Estimates from a network trained on simulations for known or invented materials:

1. YRh (Pm3̄m, #221): ML-r²SCAN room-temperature resistivity 6.3 uOhm cm
2. junction between Al₀.₆₈₇₅Ga₀.₃₁₂₅As₀.₃₇₅P₀.₆₂₅ and Zn₀.₇₅Mg₀.₂₅S₀.₂₅Se₀.₇₅ (substrate: MgS₀.₆₂₅Se₀.₃₇₅(110)): ML-HSE06 + SOC (remark: this method failed a lab check) valence band step from Zn₀.₇₅Mg₀.₂₅S₀.₂₅Se₀.₇₅ to Al₀.₆₈₇₅Ga₀.₃₁₂₅As₀.₃₇₅P₀.₆₂₅ 0.84 eV
3. junction between Al₀.₆₈₇₅In₀.₃₁₂₅N and gallium antimonide (substrate: GaN(0001)): ML-HSE06 + SOC (remark: this method failed a lab check) conduction band step from In₀.₃₁₂₅Al₀.₆₈₇₅N to GaSb 0.02 eV
4. CaPb2GeS4 (P2/m): ML-r²SCAN+rVV10 E_form -0.96 eV per atom